Estimates for ideal, clean interfaces

interface between Pt(001) and SnO2-ended BaSnO₃(001)
functional: ML-r2SCAN+rVV10
remark: this method failed a lab check: a work of adhesion's change between two substrates
interfacial work of separation: 1.96 J/m^2

Fm-3m ZrN(100) on Cmcm VB(010)
functional: ML-r2SCAN+rVV10
interfacial work of separation: 2.89 J/m^2

Fd-3m ZnGa₂O₄(100) on F-43m AlSb(110)
functional: ML-r2SCAN+rVV10
interfacial work of separation: 1.59 J/m^2

interface between Ca(111) and AlPO₄(10−12)
functional: ML-r2SCAN+rVV10
remark: this method failed a lab check: a work of adhesion's change between two substrates
interfacial work of separation: 1.66 J/m^2

Pm-3m LuPd(110) on P-62m Pd₂Si(10-10)
functional: ML-r2SCAN+rVV10
interfacial work of separation: 3.26 J/m^2

I-42m V₃S(110) on P-4m2 InGaSb₂(100) [zincblende (110)]
functional: ML-r2SCAN+rVV10
remark: this method failed a lab check: work of separation
interfacial work of separation: 1.58 J/m^2

P4/mmm CuAu(001) on P6₃/mmc Pt₂Si₃(10-10)
functional: ML-r2SCAN+rVV10
interfacial work of separation: 2.92 J/m^2

Pm-3m TbMg(111) on Pnnm RuAs₂(010)
functional: ML-r2SCAN+rVV10
remark: this method failed a lab check: work of separation
interfacial work of separation: 2.7 J/m^2

P-3m1 Ag₂F(10-10) on P4/nmm LaOF(100)
functional: ML-r2SCAN+rVV10
remark: this method failed a lab check: work of separation
interfacial work of separation: 1.32 J/m^2

P-4m2 HgCdTe2(112) [zincblende (110)] on Pnnm OsAs2(101)
functional: ML-r2SCAN+rVV10
interfacial work of separation: 1.06 J/m^2

F-43m GaN(110) on Pnma CaZrO₃(100)
functional: ML-r2SCAN+rVV10
interfacial work of separation: 1.81 J/m^2

Fm-3m HoTe(100) on Pmmn Cu3Sn(021)
functional: ML-r2SCAN+rVV10
interfacial work of separation: 1.43 J/m^2

Pm-3m SrMg(110) on C2/m Ta₂Te₃(20-1)
functional: ML-r2SCAN+rVV10
interfacial work of separation: 1.18 J/m^2

Fm-3m VH2(110) on Ama2 Sr2GeSe4(100)
functional: ML-r2SCAN+rVV10
remark: this method failed a lab check: work of separation
interfacial work of separation: 0.79 J/m^2

P6₃/mmc TiSe(10-10) on Fm-3m Co₂MnAl(111)
functional: ML-r2SCAN+rVV10
interfacial work of separation: 2.72 J/m^2

Pnma CoB(001) on Pmn2₁ WTe₂(001)
functional: ML-r2SCAN+rVV10
interfacial work of separation: 1.18 J/m^2